| Crystal | Symmetry | Functional | ρ [g/cm³] |
|---|---|---|---|
| Ir2YLaSi2C | Cm | ML-r²SCAN | 9.00 |